Machine-learning estimates, not calculations

{"formula": "orthorhombic ZrPtGe(100) deposited on hexagonal tantalum disilicide (10-10)", "xc": "ML-predicted r²SCAN+rVV10", "ideal work of separation [J/m^2]": 4}
{"formula": "tetragonal tungsten monoboride (001) deposited on orthorhombic magnesium orthosilicate (100)", "xc": "ML-predicted r²SCAN+rVV10", "remark": "this method failed a lab check: work of separation", "ideal work of separation [J/m^2]": 1}
{"formula": "tetragonal chromium dioxide (110) deposited on hexagonal zirconium(10-11)", "xc": "ML-predicted r²SCAN+rVV10", "ideal work of separation [J/m^2]": 5.3}
{"formula": "orthorhombic copper diselenide (010) deposited on cubic hafnium oxide (111)", "xc": "ML-predicted r²SCAN+rVV10", "remark": "this method failed a lab check: work of separation", "ideal work of separation [J/m^2]": 0.3}
{"formula": "Cccm SrGa2Te4(010) on Fm-3m CaF2(111)", "xc": "ML-predicted r²SCAN+rVV10", "ideal work of separation [J/m^2]": 0.3}
{"formula": "orthorhombic rhodium(III) oxide (100) deposited on orthorhombic AlGaN2(100) [wurtzite (11-20)]", "xc": "ML-predicted r²SCAN+rVV10", "ideal work of separation [J/m^2]": 3.8}
{"formula": "Pm-3n Nb3Sn(100) on F-43m AlP(110)", "xc": "ML-predicted r²SCAN+rVV10", "remark": "this method failed a lab check: work of separation", "ideal work of separation [J/m^2]": 2.2}
{"formula": "Pm-3m ScPd3(100) on Fd-3m MgAl2O4(100)", "xc": "ML-predicted r²SCAN+rVV10", "remark": "this method failed a lab check: work of separation", "ideal work of separation [J/m^2]": 2.6}
{"formula": "face-centered cubic aluminum(111) deposited on cubic ytterbium(111)", "xc": "ML-predicted r²SCAN+rVV10", "ideal work of separation [J/m^2]": 2}
{"formula": "tetragonal dizirconium silicide (101) deposited on tetragonal molybdenum disilicide (101)", "xc": "ML-predicted r²SCAN+rVV10", "ideal work of separation [J/m^2]": 3.7}
{"formula": "hexagonal cobalt(0001) deposited on orthorhombic disilicon dinitride oxide (010)", "xc": "ML-predicted r²SCAN+rVV10", "remark": "this method failed a lab check: work of separation", "ideal work of separation [J/m^2]": 2.3}
{"formula": "cubic LaNi2(111) deposited on cubic Laves phase YRh2(111)", "xc": "ML-predicted r²SCAN+rVV10", "ideal work of separation [J/m^2]": 3.9}
{"formula": "Pm-3m LaMg(100) on P6/mmm ZrB2(11-20)", "xc": "ML-predicted r²SCAN+rVV10", "ideal work of separation [J/m^2]": 2.8}
{"formula": "R-3m As(0001) on Cmce FeSi2(110)", "xc": "ML-predicted r²SCAN+rVV10", "remark": "this method failed a lab check: work of separation", "ideal work of separation [J/m^2]": 1.1}
{"formula": "potassium(110)/rhenium diboride (10−10) interface", "xc": "ML-predicted r²SCAN+rVV10", "remark": "this method has passed no lab check, and failed one on pairs that react", "ideal work of separation [J/m^2]": 1.6}
{"formula": "monoclinic Pt6Si5(001) deposited on rhombohedral scandium chloride (0001)", "xc": "ML-predicted r²SCAN+rVV10", "remark": "this method failed a lab check: work of separation", "ideal work of separation [J/m^2]": 0.3}
{"formula": "CsCl-type TiTc(111) deposited on B2 TmTl(110)", "xc": "ML-predicted r²SCAN+rVV10", "ideal work of separation [J/m^2]": 3.1}
{"formula": "C11b TaNi2(001) deposited on hexagonal niobium disilicide (0001)", "xc": "ML-predicted r²SCAN+rVV10", "ideal work of separation [J/m^2]": 4.5}
{"formula": "AgMg(110)/barium oxide (001) interface", "xc": "ML-predicted r²SCAN+rVV10", "remark": "this method failed a lab check: a work of adhesion's change between two substrates", "ideal work of separation [J/m^2]": 0.8}
{"formula": "hexagonal cadmium(10-10) deposited on monoclinic Ni5Ge3(100)", "xc": "ML-predicted r²SCAN+rVV10", "ideal work of separation [J/m^2]": 2.3}
{"formula": "cubic iridium(111) deposited on NaCl-type PaAs(100)", "xc": "ML-predicted r²SCAN+rVV10", "ideal work of separation [J/m^2]": 4.2}
{"formula": "cubic ScAuSn(100) deposited on tetragonal praseodymium oxychloride (001)", "xc": "ML-predicted r²SCAN+rVV10", "ideal work of separation [J/m^2]": 0.4}
{"formula": "1T-PtTe2(0001) deposited on rhombohedral PdCoO2(01-15)", "xc": "ML-predicted r²SCAN+rVV10", "ideal work of separation [J/m^2]": 1.6}
{"formula": "cubic praseodymium dihydride (111) deposited on trigonal CaMg2Bi2(0001)", "xc": "ML-predicted r²SCAN+rVV10", "remark": "this method failed a lab check: work of separation", "ideal work of separation [J/m^2]": 0.9}
{"formula": "hexagonal scandium diboride (10-11) deposited on B2 NdCd(110)", "xc": "ML-predicted r²SCAN+rVV10", "ideal work of separation [J/m^2]": 2.2}
{"formula": "hexagonal titanium(0001) deposited on tetragonal terbium oxytelluride (103)", "xc": "ML-predicted r²SCAN+rVV10", "remark": "this method failed a lab check: work of separation", "ideal work of separation [J/m^2]": 2.2}
{"formula": "La(111) on BaF2(110) (fluorite structure)", "xc": "ML-predicted r²SCAN+rVV10", "remark": "this method failed a lab check: a work of adhesion's change between two substrates", "ideal work of separation [J/m^2]": 0.7}
{"formula": "P-3m1 Cs2PtC2(10-10) on Pnnm FeAs2(010)", "xc": "ML-predicted r²SCAN+rVV10", "ideal work of separation [J/m^2]": 0.5}
{"formula": "β-Ta2N(11-2-1) deposited on orthorhombic germanium selenide (100)", "xc": "ML-predicted r²SCAN+rVV10", "remark": "this method failed a lab check: work of separation", "ideal work of separation [J/m^2]": 2}
{"formula": "P63/mmc Os(10-11) on P63/mmc CuS(0001)", "xc": "ML-predicted r²SCAN+rVV10", "ideal work of separation [J/m^2]": 2.9}
{"formula": "face-centered cubic platinum(111) deposited on cubic sodium bromide (110)", "xc": "ML-predicted r²SCAN+rVV10", "remark": "this method failed a lab check: work of separation", "ideal work of separation [J/m^2]": 0.7}
{"formula": "cubic LaCd(111) deposited on hexagonal Ta2GaC(0001)", "xc": "ML-predicted r²SCAN+rVV10", "ideal work of separation [J/m^2]": 2.9}